| formula | symmetry | system | theory | remark | result |
|---|---|---|---|---|---|
| GaAs₀.₂₅Sb₀.₇₅/GaSb, pseudomorphic on AlSb(001) | - | - | ML-HSE06 with spin–orbit coupling | this method failed a lab check | valence band offset ΔEv (positive if lower in GaSb) 0.00 eV |
| AlAs0.1875Sb0.8125/In0.9375Al0.0625As on GaP0.5625Sb0.4375(001) | - | - | ML-HSE06 with spin–orbit coupling | this method failed a lab check | conduction band offset ΔEc (positive if lower in AlAs₀.₁₈₇₅Sb₀.₈₁₂₅) -0.69 eV |
| AlBe deposited on ZrO₂ | - | - | ML-DFT (r2SCAN) | a learned potential made the glass; this method failed a lab check | effective work function 3.66 eV |
| β-Al0.75In0.5Ga0.75O3/β-Al0.25In0.5Ga1.25O3 on β-Al1.5In0.25Ga0.25O3(−201) | - | - | an ML model of a dielectric-dependent hybrid with spin–orbit coupling | this method failed a lab check | valence band offset ΔEv (positive if lower in β-Al₀.₂₅In₀.₅Ga₁.₂₅O₃) -0.09 eV |
| TiN(100)–1L-Bi₂Te₃ interface | - | - | ML-r2SCAN+rVV10 | - | energy per unit area to separate the interface into unrelaxed slabs 0.65 J m-2 |
| K4GaH8Pt | P42/mnm | - | ML-DFT (r2SCAN) | - | E_form -0.34 eV per atom |
| AsH8NF6 | P21/c | - | ML-r2SCAN+rVV10 | - | electron effective mass 2.19 mₑ |
| Cu2PbSiTeO3 | Cm | Cu migration by the vacancy mechanism, charge: 1, path: the easiest | ML-HSE06 on a learned potential's paths | - | migration energy ΔEm 0.32 eV |
| MoO₇Y₂ | P2₁ | - | ML-DFT (r2SCAN) | - | static dielectric constant κ 13.4 |
| NbSe₂–1L-ZrNCl interface | - | - | ML-r2SCAN+rVV10 with HSE06 band edges | this method failed a lab check | Schottky barrier Φn 1.13 eV |
| P21/c Bi2O3(11-1) on P-3m1 Tm2O2S(0001) | - | - | ML-r2SCAN+rVV10 | this method failed a lab check | separation work 0.70 J m-2 |
| P₂RhSi₃ | P1 | missing Rh atom | ML-r2SCAN with HSE06 band edges | further charges may be stable | transition level ε(-/0) measured from the VBM 0.63 eV |
| GeMg₂O₄ | Pnnm | - | ML-r2SCAN, quasi-harmonic to first order | - | average linear CTE at room temperature (r2SCAN) 9.9 10⁻⁶/K |
| Ga₄GeTe₈ | Pnma | Te-site Br | ML-r2SCAN with HSE06 band edges | further charges may be stable | transition level ε(0/+) measured from the VBM 0.79 eV |
| a-Ga₁₈Ge₂₀S₆₂ | - | - | an ML model of a learned potential | - | ρ_mass 3.07 g/cm^3 |
| Ho2MgSiO6 | Pca21 | - | ML-hybrid DFT (HSE06) | 4f levels left out | estimated Eg 6.02 eV |